Learned estimates of DFT results for possibly hypothetical materials

CaRhAl (Pnma) by ML-r2SCAN meta-GGA → estimated band-gap energy (incl. SOC) 0.01 eV
SrMn$_{2}$Fe$_{4}$O$_{11}$ (Cc) by ML-r2SCAN+U → estimated band-gap energy (incl. SOC) 1.43 eV